ML-r²SCAN+rVV10 predicts that TlInTeSe$_4$ (I-4) has a hydrostatic pressure coefficient of the energy gap of -96 meV/GPa.